According to ML-DFT (r2SCAN), ZrZn$_{2}$ on a GaN(000$\bar{1}$) substrate has an energy per unit interface area of -0.31 J/m².

At the ML-hybrid DFT (HSE06) level, Na$_{2}$Ag$_{2}$TiS$_{4}$ (space group P1) shows an estimated electronic band gap of 2.45 eV.

According to ML-HSEsol, TaVSiO$_{7}$ (space group Pna2$_{1}$) has a heat of formation of -2.77 eV per atom.

According to ML-DFT (r2SCAN), a single germanium impurity atom in Ag (space group I4$_{1}$/amd) has a solution energy E$_{sol}$ (elemental solute reference) of 0.46 eV.

At the ML-r2SCAN+U level, MnCO3 (space group Pnma) shows an estimated electronic band gap of 4.21 eV.

According to ML-r2SCAN+rVV10, the (010) surface of YTe3 (space group Cmcm) has a WF of 5.06 eV.

According to ML-r2SCAN+rVV10 with HSE06 band edges, a film of orthorhombic Ca$_{2}$Sn(001) on tetragonal Ga$_{2}$AsP(112) [zincblende (110)] has a ΔE$_{v}$ (Ca$_{2}$Sn relative to Ga$_{2}$AsP) of 0.88 eV.

At the ML-r2SCAN+rVV10 level, tetragonal Sr$_{3}$SiO$_{5}$(101) with an orthorhombic Pb$_{3}$O$_{4}$(110) overlayer (remark: this method failed a lab check) shows a work of separation of 0.88 J/m².

At the ML-DFT (r2SCAN) level, a single chromium impurity atom in W shows a solution energy E$_{sol}$ (elemental solute reference) of 0.36 eV.

At the ML-r2SCAN+rVV10 level, glassy aluminum lanthanum silicon oxide (La/(Al+La+Si) = 0.19, Si/(Al+La+Si) = 0.07) (remark: a learned potential made the glass) shows an E-modulus of 117 GPa.

At the ML-r2SCAN with HSE06 band edges level, ZrOs2 on SiGe(110) (remark: this method failed a lab check) shows an electron barrier height of 0.55 eV.

At the ML-r2SCAN and HSE06 level, Hf3(BO3)4 (space group I-43d) shows a total (electronic + ionic) dielectric constant of 7.0.

According to ML-DFT (r2SCAN), Y4Ni7Zn (space group P-1) has a heat of formation of -0.36 eV per atom.

According to ML-DFT (r2SCAN), Cu$_{2}$Ti$_{3}$Sn$_{2}$O$_{12}$ (space group P$\bar{1}$) has an optical dielectric constant calculated with r2SCAN of 5.39.

At the ML-DFT (r2SCAN) level, glassy SiYSrON (18.6 at.% Si, 17.9 at.% Y, 2.3 at.% Sr, 50.8 at.% O and 10.4 at.% N) (remark: a learned potential made the glass) shows an estimated band gap E$_{g}$ including band-tail states of 3.73 eV.

At the ML-DFT (r2SCAN) level, YSiCl$_{5}$ (space group P2$_{1}$/m) shows a shear modulus of elasticity of 4.9 GPa.

According to ML-r2SCAN+rVV10, NiSi$_{2}$(110)/GeSe monolayer has an unrelaxed W$_{sep}$ of 0.72 J/m².

At the ML-DFT (r2SCAN) level, the (100) surface of Sc2RuAu (space group P4/mmm) shows a WF of 3.66 eV.

At the ML-r2SCAN+rVV10 level, amorphous Al63Si32B5 oxynitride with 20% N (remark: a learned potential made the glass) shows an E-modulus of 143 GPa.

At the ML-r2SCAN+rVV10 with HSE06 band edges level, cubic SrCl$_{2}$(111) with a tetragonal NbP(001) overlayer (remark: this method failed a lab check) shows an electron barrier height of 1.69 eV.

According to ML-r2SCAN with HSE06 band edges, ZrIr$_{2}$ on an AlGaN$_{2}$(0001) substrate (remark: this method failed a lab check) has an electron barrier height of 1.60 eV.

According to ML-DFT (r2SCAN), a BaCa$_{2}$ZrMn$_{2}$Fe$_{3}$(101) slab (space group P2/m) has a WF of 2.59 eV.

At the ML-r2SCAN+rVV10 with HSE06 band edges level, a film of monoclinic MgWO$_{4}$(010) on B1 KI(110) shows a ΔE$_{v}$ (MgWO$_{4}$ relative to KI) of -1.61 eV.

At the ML-r2SCAN+rVV10 level, the interface between Ce(111) and HfO$_{2}$(101) (tetragonal zirconia structure) (remark: this method failed a lab check) shows a work of separation of 1.79 J/m².